Source of all values: a machine-learned model estimating the named method's output, not calculations or measurements. Some random noise has been added.

For reference, the ML-predicted DFT (r2SCAN) best-site segregation energy for Sb substituting for Si at the interface between Ti$_2$Ga$_3$ and Si(111) (remark: an idealized interface) is -0.8 eV.
Within the ML-predicted DFT (r2SCAN) approximation, the dopant segregation energy for a substitutional Mg atom at the Si(100) face beneath a layer of Co (remark: an idealized interface) takes the value -3.57 eV.
The table lists the ML-predicted DFT (r2SCAN) segregation energy (dopant energy at the best interface site minus that inside the semiconductor) for a substitutional Bi atom sitting between the Ni$_2$Ge film and the Ge(100) surface (remark: an idealized interface) as about -1.2 eV.
The table lists the ML-predicted DFT (r2SCAN) best-site segregation energy (interface minus semiconductor interior) for interstitial Na at the buried interface of Sc-covered SiGe(100) (remark: an idealized interface) as -1.3 eV.
Property: dopant segregation energy (best interface site relative to the semiconductor interior, negative if the interface is preferred); system: Bi at a site normally held by Si where Hf (hcp) meets Si(110) (remark: an idealized interface); ML-predicted DFT (r2SCAN) value: -1.5 eV.
For reference, the ML-predicted DFT (r2SCAN) segregation energy for substitutional Al on the Si site at the junction of Bi and Si(100) (remark: an idealized interface) is -0.9 eV.
